Estimates from a network trained on simulations for known or invented materials:

We ran ML-r2SCAN+rVV10 on amorphous KSiN (atomic ratio K:Si:N = 55:33:12, 2.292 g/cm3) (remark: a learned potential made the glass) and found that its formation energy E_f is -0.32 eV per atom. We ran ML-r²SCAN on a (01-1) slab of NiNb₂O₅ in P-1 (from the bulk band edges) and found that its valence band maximum below the vacuum level is 4.37 eV.